ML estimates for known or invented materials (not first-principles results).

## amorphous W82Ti11La7 oxide
ML-r2SCAN with HSE06's shift results
remark: a learned potential made the glass; this method failed a lab check
predicted Tauc band gap: 4.1 eV